Machine-learning estimates, not calculations

ML-predicted r2SCAN+rVV10 predicts that a film of LaRh (010) (Cmcm) on YSi₂ (112̄0) (P6/mmm) has an interfacial work of separation of 1.86 J/m².
ML-predicted r2SCAN+rVV10 gives a film of Al (111) (Fm3̄m) on MnTiO₃ (0001) (R3̄) (remark: this method failed a lab check: work of separation) an interfacial work of separation of 1.98 J/m².
ML-predicted r2SCAN+rVV10 gives a film of Bi (0001) (R3̄m) on CeO₂ (111) (Fm3̄m) (remark: this method failed a lab check: work of separation) an interfacial work of separation of 0.44 J/m².
ML-predicted r2SCAN+rVV10 predicts that a film of Ti₂C (111) (Fd3̄m) on LaRh₂ (111) (Fd3̄m) has an interfacial work of separation of 3.24 J/m².
ML-predicted r2SCAN+rVV10 gives a film of SrGa₂Te₄ (110) (Cccm) on RbHoO₂ (0001) (R3̄m) an interfacial work of separation of 0.55 J/m².
ML-predicted r2SCAN+rVV10 gives a film of NbN (100) (Fm3̄m) on ZnS (111)A (F4̄3m) (remark: this method failed a lab check: work of separation) an interfacial work of separation of 0.94 J/m².
ML-predicted r2SCAN+rVV10 predicts that P42/n Hf3Ge(110) on I4/mmm TiH2(101) has an interfacial work of separation of 3.21 J/m².
ML-predicted r2SCAN+rVV10 predicts that a film of YGa₂ (112̄0) (P6/mmm) on Sr₂GeSe₄ (100) (Ama2) (remark: this method failed a lab check: work of separation) has an interfacial work of separation of 1 J/m².